These calculated values have been blurred a little, so none is exact

formula, symmetry, case, method, remark, result
MgO, Fm-3m, nearest-neighbour pair of the B_Mg substitutional defect and F occupying one O site, approximate HSE06, B_Mg–F_O can rearrange into a lower defect, binding energy (attraction positive) for B_Mg(+1) + F_O(+1) → B_Mg–F_O(+2) 0.26 eV
4H-SiC, -, F on C's site next to P on Si's site, approximate HSE06, -, energy gain upon F_C(-1) + P_Si(+1) → F_C–P_Si(0) 1.98 eV
monoclinic ZrO2, P21/c, substitutional Mg on the Zr sublattice paired with Ti replacing a Zr atom, approximate HSE06, -, binding energy of the -2 complex 0.14 eV
bixbyite Y2O3, -, nearest-neighbor pair of Si in place of one Y atom and N replacing an O atom, approximate HSE06, N_O–Si_Y(+5) has rearranged away from the named sites; N_O–Si_Y(+5) may not be converged, energy released by the reaction N_O(+4) + Si_Y(+1) → N_O–Si_Y(+5) 1.24 eV
wurtzite GaN, P63mc, Fe_Ga-Si_Ga complex, approximate HSE06, -, equilibrium binding energy at mid-gap -0.25 eV
hexagonal La2O3, -, Ge on La's site next to Ge on La's site, approximate HSE06, -, binding energy (positive if they attract) (Ge_La(-1) + Ge_La(+1) → Ge_La–Ge_La(0)) 0.7 eV
beta-Ga2O3, C2/m, Al_Ga-Hf_Ga complex, approximate HSE06, -, Fermi-level-dependent binding energy at mid-gap -0.34 eV
bulk hexagonal BN, -, single Mg atom replacing B as a nearest neighbour of the B vacancy, approximate HSE06, Mg_B–v_B(0) can rearrange into a lower defect; Mg_B–v_B(0) has rearranged away from the named sites; Mg_B–v_B can rearrange into a lower defect; v_B can rearrange into a lower defect, binding energy (positive if they attract) (between neutral defects) 3.59 eV